Machine-learning estimates, not calculations

Pm-3m PdCu3(111) on P-4m2 InGaSb2(100) [zincblende (110)] by ML-r²SCAN+rVV10 (remark: this method failed a lab check: work of separation) → W_sep 1.7 J m-2
Cs2SnCl6(110) [Fm-3m]/Cu2ZnSiTe4(110) [I-42m] junction by ML-r²SCAN+rVV10 → W_sep 0.2 J m-2
Y(0001) deposited on layered boron nitride-structured BN(0001) by ML-r²SCAN+rVV10 (remark: this method failed its lab check) → W_sep 0.4 J m-2
LuIr2(111) [Fd-3m]/ScPt(110) [Pm-3m] junction by ML-r²SCAN+rVV10 → W_sep 3.9 J m-2
Mg(10-11) [P63/mmc]/Ti3SiC2(10-12) [P63/mmc] junction by ML-r²SCAN+rVV10 → W_sep 2.3 J m-2
TbMg(100) [Pm-3m]/LaTaO4(001) [P21/c] junction by ML-r²SCAN+rVV10 (remark: this method failed a lab check: work of separation) → W_sep 1.9 J m-2
R-3m Sr2NBr(10-11) on P21/c Bi2O3(010) by ML-r²SCAN+rVV10 → W_sep 0.5 J m-2
InF3(01-12) [R-3c]/Ba3V2O8(0001) [R-3m] junction by ML-r²SCAN+rVV10 → W_sep 0.4 J m-2
Ca4As2O(101) [I4/mmm]/InPS4(100) [I-4] junction by ML-r²SCAN+rVV10 → W_sep 0.5 J m-2
Fm-3m LuS(100) on P63/mmc La(0001) by ML-r²SCAN+rVV10 → W_sep 1.6 J m-2
HfMo2(111) [Fd-3m]/Li2S(111) [Fm-3m] junction by ML-r²SCAN+rVV10 (remark: this method failed a lab check: work of separation) → W_sep 1.3 J m-2
Ru(0001) deposited on VN(001) by ML-r²SCAN+rVV10 (remark: this method has passed no lab check, and failed one on pairs that react) → W_sep 2.9 J m-2